Throughout this document, values are a machine-learned model's estimates of what the named functional would produce, not calculations or measurements. Some random noise has been added.

Applied to the H_O-Sc_i associate in sinoite (Si2N2O), surrogate HSE06 gives the binding energy (positive if they attract) (between neutral defects) as about 1.9 eV.
The value we adopt for the surrogate HSE06 binding energy of the complex for neutral defects (positive = bound) of manganese on the silicon site paired with cobalt on the silicon site (Mn_Si–Co_Si) in HfSiO4 (hafnium silicate) (I4_1/amd) is about 0.9 eV.
The predicted association energy (neutral defects, energy cost of separating the pair) for a gold interstitial neighboring a platinum interstitial (Au_i–Pt_i) in zinc-blende ZnS (F-43m), using surrogate HSE06, is about 2.6 eV.
With the surrogate HSE06 functional, the pair binding energy for neutral pair from neutral constituents (> 0 is attractive) for a nearest-neighbor N(C)–Te(C) pair in 4H-SiC works out to 1.7 eV.
What does surrogate HSE06 give for the complex binding energy for neutral defects (positive means attraction) of interstitial F next to interstitial Ta in zinc-blende GaAs (F-43m)? 1.05 eV.
Entry for substitutional manganese on the indium site paired with a phosphorus vacancy defect (Mn_In–Vac_P) in zinc-blende indium phosphide (F-43m, #216): surrogate HSE06 binding energy E_b (positive = bound) for neutral pair from neutral constituents = 0.01 eV.
Surrogate HSE06 | Ta_i–Cd_Ge in tetragonal GeO2 | pair binding energy for neutral defects (positive = bound) | 5.19 eV
The surrogate HSE06 number for the binding energy E_b (isolated defects minus complex) for neutral defects of substitutional Cl on the Te site neighboring substitutional Hf on the Zn site in zinc blende ZnTe is 0.51 eV.
